Learned estimates of DFT results for possibly hypothetical materials (not calculations):

We ran an ML model of the study of adsorption in HSE06+D4 (starting from r2SCAN's structures) on a (0001)-oriented surface of ZnGeO$_3$ (zinc metagermanate) [R$\bar{3}$] and found that its energy of adsorption of CO from the D4-corrected HSE06 hybrid functional is -0.33 eV.
We ran ML-RPBE on the (110) Pa$_3$SnTe$_4$ surface [P4/mmm] and found that its CO adsorption energy (RPBE) is -1.21 eV.
We ran ML-BEEF-vdW, on RPBE's structures on the ($\bar{2}$21) Sr$_2$Re$_4$Si$_7$P$_8$Au$_4$ surface [P1] and found that its ΔE$_{ads}$ of O* (DFT, BEEF-vdW) is -1.06 eV.
When the (001) LaFeCo surface [Imma] is calculated with ML-BEEF-vdW, on RPBE's structures, the ΔE$_{ads}$ of S* (DFT, BEEF-vdW) is -3.29 eV.
We ran an ML model of the study of adsorption in HSE06+D4 (starting from r2SCAN's structures) on the (101) surface of Ca6Au2Sn7 [C2/m] and found that its ΔE$_{ads}$ of H (HSE06-D4) is -0.24 eV.
We ran ML-RPBE on the (10$\bar{1}$1) NiPdGe surface [P6$_3$/mmc] and found that its RPBE-calculated oxygen adsorption energy ΔE_O* is 0.99 eV.
We ran ML-RPBE on the (11-2) surface of Y6C2ON2 [C2/m] and found that its RPBE-calculated sulfur adsorption energy ΔE_S* is -3.22 eV.
We ran ML-BEEF-vdW, on RPBE's structures on the (110) Y$_2$Ni$_2$Hg surface [P4/mbm] and found that its ΔE$_{ads}$ of H* (DFT, BEEF-vdW) is -0.69 eV.
We ran ML-r2SCAN meta-GGA on the (112) Nd$_3$GaC$_3$ surface [Pmma] and found that its E$_{ads}$(O) from r2SCAN is -2.44 eV.
We ran ML-RPBE on the (010) surface of YRu6Ge6 [Cmcm] and found that its RPBE-calculated sulfur adsorption energy ΔE_S* is -1.24 eV.
When the (10-10) surface of UIrSn [P-62m] is calculated with ML-RPBE, the RPBE-calculated hydrogen adsorption energy ΔE_H* is -0.41 eV.
We ran ML-RPBE on the (10$\bar{1}$0) As$_3$CuKSe$_7$ surface [P6$_3$] and found that its CO adsorption energy (RPBE) is -0.11 eV.
When the (102) surface of LaLiS2 [P21/c] is calculated with an ML model of the study of adsorption in HSE06+D4 (starting from r2SCAN+rVV10's structures), the energy of adsorption of CO from the D4-corrected HSE06 hybrid functional is -0.38 eV.
When the (103) surface of NiCu4Ge [I4/mmm] is calculated with ML-RPBE, the RPBE-calculated carbon adsorption energy ΔE_C* is 3.00 eV.
When the (110) Th$_4$SnTe$_3$ surface [I4/mmm] is calculated with an ML model of the study of adsorption in HSE06+D4 (starting from r2SCAN+rVV10's structures), the ΔE$_{ads}$ of H (HSE06-D4) is -0.56 eV.
When the (100) surface of Ti5Sn5Se4S [Pnma] is calculated with an ML model of the study of adsorption in HSE06 (starting from r2SCAN's structures), the DFT-HSE06 adsorption energy of atomic chlorine is -1.59 eV.
We ran ML-RPBE on the (411) surface of TbCo9Si4 [I4/mcm] and found that its RPBE-calculated oxygen adsorption energy ΔE_O* is -0.99 eV.
When the (110) NiAg$_4$Au$_{11}$ surface [I4/mmm] is calculated with ML-RPBE, the RPBE-calculated oxygen adsorption energy ΔE_O* is 2.06 eV.
We ran an ML model of the study of adsorption in HSE06+D4 (starting from r2SCAN's structures) on the (116) surface of Ni2CoAl [P42/mmc] and found that its energy of adsorption of COOH from the D4-corrected HSE06 hybrid functional is -1.73 eV.
We ran ML-r2SCAN meta-GGA on the (0001) SnTi$_3$N$_2$ surface [P6$_3$/mmc] and found that its ΔE_H$_2$O* (r2SCAN) is -1.25 eV.
When the (114) surface of NiPd2Ga [P4/mmm] is calculated with ML-r2SCAN meta-GGA, the E$_{ads}$(S) from r2SCAN is -1.70 eV.
We ran ML-BEEF-vdW, on RPBE's structures on the (10-10) surface of LiNbTcN3 [P63mc] and found that its ΔE$_{ads}$ of H* (DFT, BEEF-vdW) is -0.74 eV.
We ran ML-RPBE on the (001) surface of CrIr [P4/nmm] and found that its RPBE-calculated hydrogen adsorption energy ΔE_H* is -0.35 eV.
When the (001) surface of Y4SmC5 [I4/m] is calculated with ML-RPBE, the RPBE-calculated hydrogen adsorption energy ΔE_H* is -0.94 eV.